Predictions of a model fitted to DFT for real and hypothetical materials (not calculations):

With ML-DFT-r2SCAN, we obtain for Sn₂AuRhLa (space group #129) a max. plasma freq. of 5.0 eV.

Calculations on a Nb atom occupying a Zr lattice site in Zr₃Ba₄O₁₀ (space group #139) with ML-DD-RSH-CAM (remark: further charges may be stable) yield a (+/0) CTL below the CBM of 1.1 eV.

With ML-DFT-r2SCAN, we obtain for NiCaSb₂ (space group #63) a vibrational free energy F_vib at T = 298 K of -41 meV/atom.

Calculations on La₂BaSi₆ (space group #191) with ML-DFT-r2SCAN yield a plasmonic quality factor −ε1/ε2 at 633 nm of 0.8.

Calculations on ZnAg₂SiTe₂S₂ (space group #5) with ML-r2SCAN+rVV10 and r2SCAN yield a max. longitudinal piezo coefficient e of 0.2 C m⁻².

Calculations on LaMgAu4In2 (space group R-3m) with ML-DFT-r2SCAN yield an elastic stiffness C12 of 77 GPa.

With ML-r2SCAN+U, we obtain for SrCaTeMoO₆ (space group #4) a largest local moment of 0.8 μ_B.

Calculations on W₆Mn₃Rb₂CsO₂₄ (space group #12) with ML-r2SCAN+U shifted to the HSE06 gap yield an optical birefringence at 589 nm of 0.09.